Rough figures, taken from calculations and perturbed at random

1. polar orthorhombic HfO2, Sr on the Hf sublattice as a nearest neighbour of one Y atom in place of a host Hf atom: approximate HSE06 binding energy, neutral complex from neutral partners 0.33 eV